Machine-learning estimates, not calculations

monoclinic MoO₂(100)/NaF(100)
functional: ML-estimated r2SCAN+rVV10
remark: this method failed a lab check: work of separation
work of separation: 0.74 J/m²

TiW(110) [bcc (110)]/hexagonal MoTe₂(0001)
functional: ML-estimated r2SCAN+rVV10
remark: this method failed a lab check: work of separation
work of separation: 1.47 J/m²

Pb(001)–B-terminated AlB₂(0001) interface
functional: ML-estimated r2SCAN+rVV10
remark: this method has passed no lab check, and failed one on pairs that react
work of separation: 1.25 J/m²

R-3m LiPb(10-11) on Fd-3m ScNi2(100)
functional: ML-estimated r2SCAN+rVV10
work of separation: 2.19 J/m²

Ti₂O(101̄0)/RbLuO₂(0001)
functional: ML-estimated r2SCAN+rVV10
remark: this method failed a lab check: work of separation
work of separation: 0.49 J/m²

cubic TaN(100)/Y₆WO₁₂(011̄2)
functional: ML-estimated r2SCAN+rVV10
remark: this method failed a lab check: work of separation
work of separation: 1.89 J/m²

V₃B₄(110)/Hf₂Si(001)
functional: ML-estimated r2SCAN+rVV10
work of separation: 4.35 J/m²

Zr₅Te₆(101̄1)/Ba₂ZrO₄(001)
functional: ML-estimated r2SCAN+rVV10
remark: this method failed a lab check: work of separation
work of separation: 0.55 J/m²

V(110) on Ti-ended Ti2GaC(0001) (211 MAX structure)
functional: ML-estimated r2SCAN+rVV10
remark: this method has passed no lab check, and failed one on pairs that react
work of separation: 4.7 J/m²

ThSe₂(101)/TiO₂(100) [P4₂/mnm]
functional: ML-estimated r2SCAN+rVV10
work of separation: 0.86 J/m²

P-3m1 PdTe2(0001) on P63/mcm Ta5N6(0001)
functional: ML-estimated r2SCAN+rVV10
work of separation: 2.1 J/m²

TiB(001)/Ti₃InN(100)
functional: ML-estimated r2SCAN+rVV10
work of separation: 6.18 J/m²

YPd₃(100)/Cu(111)
functional: ML-estimated r2SCAN+rVV10
work of separation: 3.24 J/m²

Pd₇Se₂(001)/Rb₂S(110)
functional: ML-estimated r2SCAN+rVV10
remark: this method failed a lab check: work of separation
work of separation: 0.91 J/m²

Ti(101̄1)/LaOBr(001)
functional: ML-estimated r2SCAN+rVV10
remark: this method failed a lab check: work of separation
work of separation: 0.72 J/m²

Immm K2PtS2(011) on I4/mmm Th2N2Te(101)
functional: ML-estimated r2SCAN+rVV10
work of separation: 0.59 J/m²